# Surrogate-model predictions for materials that may not exist (not calculations)

We ran ML-HSE06 on orthorhombic barium calcium fluoride (BaCaF4) (Pnma) and found that its predicted band gap is 9.18 eV.
We ran ML-HSE06 on cubic sodium aluminum oxide (NaAlO2) (P2_13) and found that its predicted band gap is 5.33 eV.
When Na4LaAlGa4S11 (Cmcm) is calculated with ML-HSE06, the predicted band gap is 3.50 eV.
When cubic Sn3BrF5 (Ia-3d) is calculated with ML-HSE06, the predicted band gap is 3.86 eV.
We ran ML-HSE06 on orthorhombic cesium lutetium cadmium telluride (CsLuCdTe3) (Cmcm) and found that its predicted band gap is 2.23 eV.
When Tl3In2AlTe6 (I-42d) is calculated with ML-HSE06, the predicted band gap is 1.36 eV.
We ran ML-GW (G0W0 from r2SCAN) on orthorhombic GeAs2Ta2S8 (Cmce) and found that its predicted band gap is 1.26 eV.
When trigonal cesium barium strontium oxide (Cs2Ba2SrO4) (P-3m1) is calculated with ML-HSE06, the predicted band gap is 2.59 eV.
We ran an ML model of an optimally tuned hybrid with spin-orbit coupling on monoclinic yttrium sulfide (YS3) (P2_1/m) and found that its predicted band gap is 2.73 eV.
When GdAl35N36 (P3m1) is calculated with ML-HSE06, the predicted band gap is 5.11 eV.
We ran ML-HSE06+D3 on W3SeO5 (Cmc21) and found that its predicted band gap is 1.33 eV.
We ran ML-HSE06 on cubic calcium sulfide (CaS2) (Pa-3) and found that its predicted band gap is 3.72 eV.
When Ti2MoN4 (P63/mmc) is calculated with ML-HSE06, the predicted band gap is 0.00 eV.
When tetragonal lanthanum tin telluride (La2SnTe4) (I-42m) is calculated with ML-HSE06, the predicted band gap is 0.67 eV.
We ran ML-HSE06 on triclinic manganese oxide (Mn7O13) (P-1) and found that its predicted band gap is 1.64 eV.
We ran ML-HSE06 on cubic lithium copper oxide (Li2Cu3O4) (F-43m) and found that its predicted band gap is 2.88 eV.
We ran ML-G0W0 with spin-orbit coupling on monoclinic SrScBS4 (P2_1/m) and found that its predicted band gap is 2.91 eV.
When rhombohedral yttrium nickel oxide (YNiO2) (R-3m) is calculated with ML-HSE06, the predicted band gap is 2.85 eV.
We ran ML-HSE06 on monoclinic KYGe2O6 (C2/c) and found that its predicted band gap is 5.49 eV.
When orthorhombic lanthanum bismuth sulfide (LaBiS3) (Pnma) is calculated with ML-HSE06, the predicted band gap is 2.04 eV.
When trigonal titanium manganese indium telluride (Ti7Mn6In3Te21) (P3) is calculated with ML-HSE06, the predicted band gap is 0.28 eV.
We ran ML-HSE06 on monoclinic calcium nickel fluoride (CaNiF4) (C2/c) and found that its predicted band gap is 6.24 eV.
We ran an ML model of an optimally tuned hybrid on hexagonal cadmium selenide (CdSe) (P6_3/mmc) and found that its predicted band gap is 1.04 eV.
We ran ML-HSE06 on Mn2NF3 (F-43m) and found that its predicted band gap is 0.25 eV.
When orthorhombic SrAg4Al6 intermetallic (Pmm2) is calculated with ML-HSE06, the predicted band gap is 0.00 eV.
When orthorhombic Zr12Zn6Ge3O8 (Pmmn) is calculated with ML-HSE06, the predicted band gap is 0.00 eV.
When orthorhombic RbTaB2O6 (Pmn2_1) is calculated with ML-HSE06, the predicted band gap is 5.14 eV.
We ran an ML model of an optimally tuned hybrid with spin-orbit coupling on triclinic Ba3Sb2O6 (P-1) and found that its predicted band gap is 4.67 eV.
We ran ML-HSE06 on YRhWO6 (P21/c) and found that its predicted band gap is 2.71 eV.
We ran ML-HSEsol on tetragonal manganese gallium gold silicide (Mn2GaAuSi2) (P4mm) and found that its predicted band gap is 0.00 eV.
When rhombohedral TmSeF (R-3m) is calculated with ML-HSE06 (remark: 4f levels left out), the predicted band gap is 2.99 eV.
When monoclinic potassium lithium zinc oxide (KLiZn3O4) (Cm) is calculated with ML-DD-RSH-CAM with spin-orbit coupling, the predicted band gap is 5.01 eV.